Rough figures, taken from calculations and perturbed at random.

Entry for hexagonal CdSe(11-20) covered by PtAl(110) (remark: this method failed a lab check: a barrier's change between two metals on one substrate): approximate r²SCAN+rVV10 with HSE06 band edges n-type Schottky barrier height = 0.67 eV.
This section concerns a Hf2Ga/4H-SiC(0001) stack (remark: this method failed its lab check), whose n-type Schottky barrier height in approximate r²SCAN with HSE06 band edges is about 0.90 eV.
Next is an ErGa3/4H-SiC(0001) stack (remark: this method failed its lab check; 4f levels left out), where approximate r²SCAN with HSE06 band edges puts the n-type Schottky barrier height at 1.72 eV.
For a NiSi2/diamond(001) stack (remark: this method failed its lab check), we find the approximate r²SCAN with HSE06 band edges n-type Schottky barrier height to be 4.68 eV.
If you need the n-type Schottky barrier height for MgSe2(100) covered by WP2(010) (remark: this method failed a lab check: a barrier's change between two metals on one substrate), approximate r²SCAN+rVV10 with HSE06 band edges gives 2.3 eV.
System: a Nb/CdZnTe2(001) stack (remark: this method failed a lab check: a barrier's change between two contacts on one III–V crystal; this method failed a lab check: a barrier's change between two nitrides or other such compounds on Si or Ge); functional: approximate r²SCAN with HSE06 band edges; n-type Schottky barrier height: 0.2 eV.
The approximate r²SCAN+rVV10 with HSE06 band edges functional places the n-type Schottky barrier height for MgAl2C2(10-11) covered by Y3Ge4(001) (remark: this method failed a lab check: a barrier's change between two metals on one substrate) at 1.6 eV.
Estimated n-type Schottky barrier height for a NbPt2/ZnSe(001) stack (remark: this method failed its lab check) (approximate r²SCAN with HSE06 band edges): about 1.71 eV.
Property: n-type Schottky barrier height; system: a Tl/CdSe(10-10) stack (remark: this method failed a lab check: a barrier's change between two contacts on one III–V crystal; this method failed a lab check: a barrier's change between two nitrides or other such compounds on Si or Ge); approximate r²SCAN with HSE06 band edges value: 0.4 eV.
Approximate r²SCAN+rVV10 with HSE06 band edges puts the n-type Schottky barrier height for Fdd2 Y3Ge5(001) on P4/nmm ThOSe(001) (remark: this method failed a lab check: a barrier's change between two metals on one substrate) at -0.1 eV.
Note on a Zr0.9Al0.1O1.67N0.19 gate dielectric on GaN (remark: a learned potential made the glass; this method failed a lab check: barrier for electrons): conduction band offset E_c(Zr0.9Al0.1O1.67N0.19) − E_c(GaN) with approximate r²SCAN with hybrid band edges is 0.27 eV.
Based on approximate r²SCAN+rVV10 with HSE06 band edges, the n-type Schottky barrier height for AlGaN2(010) [wurtzite (10-10)] covered by TiN(100) (remark: this method failed a lab check: a barrier's change between two metals on one substrate) is estimated at about 2.14 eV.
The n-type Schottky barrier height that approximate r²SCAN+rVV10 with HSE06 band edges assigns to ThOSe(001) covered by HfH2(101) (remark: this method failed a lab check: a barrier's change between two metals on one substrate) is 0.18 eV.
We consider a WIr3/3C-SiC(110) stack (remark: this method failed its lab check), for which the approximate r²SCAN with HSE06 band edges n-type Schottky barrier height is about 0.91 eV.
Approximate r²SCAN+rVV10 with HSE06 band edges n-type Schottky barrier height for AlInN2(010) [wurtzite (10-10)] covered by Ni(111) (remark: this method failed a lab check: a barrier's change between two metals on one substrate): 1.0 eV.
